Compound & Method & Remark & Static dielectric constant \\
\hline
non-crystalline tin gallium indium oxide (Sn$_{0.75}$Ga$_{0.21}$In$_{0.04}$O$_{1.875}$) & ML-r2SCAN meta-GGA & a learned potential made the glass & 14 \\